La4Sr3 in #105; ML-r²SCAN; volume: 45.2 Å³/atom
Zn2Cd2KAs2P in #166; ML-r²SCAN; volume: 23.7 Å³/atom